Approximate values: calculated results with some random noise added.

The approximate r2SCAN meta-GGA result for the E_mig for 3D diffusion of diffusion of the Ca_In-V_In complex in bixbyite In2O3 (Ia-3, cubic, 4- charge state) (remark: The guest and the vacancy have formal charges of one sign, so they may repel, and be kept together only by the definition) is 1.8 eV.
Entry for In0.5Al0.5As on (001) In0.5Ga0.5As with Sb substitution for As at the interface (0.72×10¹⁴ cm⁻²): approximate r2SCAN meta-GGA energy of segregation to the interface from within In0.5Ga0.5As = about -0.02 eV.
The approximate HSE06 hybrid DFT metastable (1−/2−) defect level below the bottom of the conduction band for C on Al's site next to Zr on Al's site in α-Al2O3 (R-3c) (remark: C_Al–Zr_Al(-2) has rearranged away from the named sites; the host may rearrange around C_Al–Zr_Al(-2)) is 2.6 eV.
For HfMo2 on GaN(10-10) (remark: this method failed its lab check), we find the approximate r2SCAN with HSE06 band edges electron barrier height to be about 0.56 eV.
Next is hexagonal WSe2(0001) deposited on monoclinic CaGa4O7(20-1), where approximate r2SCAN+rVV10 with HSE06 band edges puts the valence band step from the substrate to the film at 0.6 eV.
For reference, the approximate r2SCAN (Ansatz, unrelaxed) electron Schottky barrier shift Δφ_Bn for B for Si in the film (site 4, with 3 Ti, 1 Ge and 2 Si as neighbours) at a contact of amorphous Ti0.50(Si,Ge)0.50 on Si0.5Ge0.5, wide sample 9 is about 0.00 eV.
